ML-r²SCAN+rVV10 predicts that C<sub>6</sub>H<sub>5</sub>O<sub>3</sub>PNi (space group No. 9) has a predicted gap slope with log volume of 1.23 eV.

ML-r2SCAN meta-GGA predicts that calcium pyroborate (space group No. 46) has a predicted gap slope with log volume of -4.78 eV.

ML-r²SCAN+rVV10 gives C<sub>28</sub>H<sub>28</sub>F<sub>2</sub>Cd<sub>2</sub>N<sub>4</sub>O<sub>10</sub> (space group No. 2) a predicted gap slope with log volume of 0.91 eV.

ML-r²SCAN+U+rVV10 predicts that Bi<sub>2</sub>MgO<sub>3</sub>(SO<sub>4</sub>) (space group No. 57) has a predicted gap slope with log volume of -0.43 eV.

ML-r2SCAN meta-GGA predicts that Sr<sub>2</sub>Ti<sub>7</sub>O<sub>16</sub> (space group No. 1) has a predicted gap slope with log volume of -1.27 eV.

ML-r²SCAN+rVV10 predicts that Ca3LaSb3 (space group P213) has a predicted gap slope with log volume of 1.81 eV.

ML-r2SCAN meta-GGA predicts that ZrZn<sub>2</sub>GaSe<sub>4</sub> (space group No. 121) has a predicted gap slope with log volume of 1.15 eV.

ML-r2SCAN meta-GGA predicts that ordered GeTe<sub>0.2</sub>S<sub>0.8</sub> (space group No. 12) has a predicted gap slope with log volume of 3.53 eV.

ML-r²SCAN+rVV10 predicts that ScSbTe<sub>3</sub> (space group No. 11) has a predicted gap slope with log volume of 2.23 eV.

ML-r²SCAN+rVV10 gives GdPS (space group No. 62) a predicted gap slope with log volume of 1.71 eV.

ML-r2SCAN meta-GGA predicts that Nb<sub>4</sub>Bi<sub>6</sub>Mo<sub>7</sub>O<sub>40</sub> (space group No. 85) has a predicted gap slope with log volume of 4.23 eV.

ML-r2SCAN meta-GGA predicts that Bi<sub>8</sub>Sb<sub>7</sub>AsO<sub>32</sub> (space group No. 2) has a predicted gap slope with log volume of -3.25 eV.